Estimated by a model fitted to DFT

Calculations on the cubic Pd$_3$Sn(100)/orthorhombic Y$_3$Ge$_5$(001) interface with ML-predicted r2SCAN+rVV10 yield a work of separation (WoS) of 4.09 J/m2.
Calculations on the orthorhombic chrome carbide (001)/high-temperature barium metasilicate (001) interface with ML-predicted r2SCAN+rVV10 (remark: this method failed a lab check: work of separation) yield a work of separation (WoS) of 1.06 J/m2.
Calculations on the L12 PaIr$_3$(100)/cubic zirconium nitride (100) interface with ML-predicted r2SCAN+rVV10 yield a work of separation (WoS) of 3.43 J/m2.
Calculations on the B1 sodium hydride (100)/cubic barium stannate (100) interface with ML-predicted r2SCAN+rVV10 yield a work of separation (WoS) of 1.4 J/m2.
With ML-predicted r2SCAN+rVV10, we obtain for the B1 potassium fluoride (100)/cubic calcium selenide (100) interface a work of separation (WoS) of 0.37 J/m2.
Calculations on the Co2Si-type dinickel germanide (101)/rhombohedral antimony telluride (0001) interface with ML-predicted r2SCAN+rVV10 (remark: this method failed a lab check: work of separation) yield a work of separation (WoS) of 1.16 J/m2.
Calculations on the MAX-phase Ti$_2$GaN(0001)/pyrite-type palladium diarsenide (100) interface with ML-predicted r2SCAN+rVV10 yield a work of separation (WoS) of 3.83 J/m2.
With ML-predicted r2SCAN+rVV10, we obtain for the calcium(111)/rock salt-structured scandium nitride (001) interface (remark: this method failed its lab check) an interfacial cleavage energy of 0.96 J/m2.
With ML-predicted r2SCAN+rVV10, we obtain for the cubic cadmium selenide (110)/chalcopyrite-type zinc tin antimonide (100) interface a work of separation (WoS) of 0.48 J/m2.
With ML-predicted r2SCAN+rVV10, we obtain for the orthorhombic BaPdS$_2$(010)/tetragonal barium molybdate (101) interface a work of separation (WoS) of 0.91 J/m2.
With ML-predicted r2SCAN+rVV10, we obtain for Pnma SrNbO3(101) on Pm-3m Mg3NF3(100) (remark: this method failed a lab check: work of separation) a work of separation (WoS) of 2.89 J/m2.
Calculations on the molybdenum(110)/TaN-terminated tantalum nitride (10$\bar{1}$1) (tungsten carbide type) interface with ML-predicted r2SCAN+rVV10 (remark: this method has passed no lab check, and failed one on pairs that react) yield an interfacial cleavage energy of 4.37 J/m2.
Calculations on the tetragonal tantalum phosphide (101)/cubic nickel monoaluminide (110) interface with ML-predicted r2SCAN+rVV10 yield a work of separation (WoS) of 2.84 J/m2.
With ML-predicted r2SCAN+rVV10, we obtain for the rhombohedral barium hexafluorotitanate (01$\bar{1}$2)/hexagonal BaAgP(10$\bar{1}$2) interface a work of separation (WoS) of 0.72 J/m2.
Calculations on the L12 ThRh$_3$(111)/cubic TiRu(100) interface with ML-predicted r2SCAN+rVV10 yield a work of separation (WoS) of 4.4 J/m2.
Calculations on the cubic Nb$_3$Pt(111)/hexagonal magnesium(10$\bar{1}$0) interface with ML-predicted r2SCAN+rVV10 yield a work of separation (WoS) of 2.74 J/m2.